NaZn6Ge2As2P5 in P21/c, evaluated at temperature T = 300 K by ML-r2SCAN => frequency below which heat is carried (50%) 38.3 cm-1